Estimates, from a fitted model

Table. ML-estimated bandgap [eV].
Cu3NbNaSe4, 2.21
SnAl0.8Sc0.2BO4, 3.64
GaSb0.38As0.62, 0.82
EuSb4O7, 1.91
MgGa2Se3.92S0.08, 2.89
Cs2ZnS1.6Se0.4, 3.57
Pd0.1Pt0.9O2, 1.23
monoclinic Ga1.9Si0.1O3 (C2/m), 5.08